Learned estimates of DFT results (not first-principles results).

According to ML-hybrid DFT (HSE06), Al3 Ca2 Sn6 [Cmcm] has an estimated band gap of 0.00 eV. According to an ML model of a dielectric-dependent hybrid + SOC, the Ba0.5Sr0.5HfO3/La0.5Bi0.5In0.5Y0.5O3 interface, pseudomorphic on BaZrO3(001) (remark: this method failed a lab check) has a hole barrier from the first layer into the second of -0.97 eV. At the ML-r2SCAN+rVV10 level, CsNdS2 [R-3m] shows a mean electron mass of 0.51 m_e. According to ML-HSE06 with spin-orbit coupling where it matters, over all directions, Zr2Pb3WO10 [P-1] has a mean electron mass of 0.98 m_e. At the ML-DFT (r2SCAN) level, Ba2 Rh6 Si1 Zn1 [R-3m] shows a shear modulus of 34.3 GPa. At the ML-r2SCAN+rVV10 with HSE06 band edges level, Bi2In4S9(001) [P21/m] on a SiC(110) [F-43m] substrate shows a valence offset (film less substrate) of -0.14 eV. According to ML-DFT (r2SCAN), Ba2 Cd2 Cs2 Cu2 O13 V2 [P21/m] has a mean electron mass of 7.7 m_e. At the ML-DFT (r2SCAN) level, Ba1 Sn1 Zn3 [P4mm] shows a phonon-limited resistivity at 300 K of 24.7 μΩ cm. At the ML-r2SCAN+rVV10 level, B14H8Li2O4 [P21/c] (remark: without LO-TO splitting) shows a top optical phonon of 2988 cm-1. According to ML-r2SCAN+rVV10 with HSE06 band edges, the Bi(0001)/1L PdS2 contact (remark: this method failed a lab check) has an electron barrier of 0.43 eV. At the ML-DFT (r2SCAN) level, a film of Sc3In on GaN(000-1) shows an interface energy of -2.69 J/m². According to ML-DFT (r2SCAN), Ir1 O8 P2 Rb1 [R-3] has a shear modulus of 28.8 GPa. According to an ML model of a dielectric-dependent hybrid + SOC, the Sr0.5Ca0.5HfO3/CaHfO3 interface, pseudomorphic on Ba0.5Ca0.5SnO3(001) (remark: this method failed a lab check) has an electron barrier from the first layer into the second of 0.25 eV. According to ML-r2SCAN on a learned potential's paths, antimony diffusion via vacancies in Sb5 Ta1 Ti12 [C2/m] (path: the easiest) has a migration barrier of 1.64 eV. At the ML-DFT (r2SCAN) level, the Sn impurity in Cu at T = 700 K shows a free energy of segregation to grain boundaries of -0.61 eV. According to ML-hybrid DFT (HSE06), a ruthenium atom occupying a boron lattice site (Ru_B) in B14 Ca1 Mg1 [Imma] (remark: further charges may be stable) has a transition level above valence band (+1/0) of 0.90 eV.